Calculated results with some random noise added

Q: What does approximate HSE06 give for the Sn_Hf-Sn_Hf complex in monoclinic HfO2 [P21/c]?
A: The pair binding energy (Sn_Hf(0) + Sn_Hf(0) → Sn_Hf–Sn_Hf(0)) is 0.28 eV.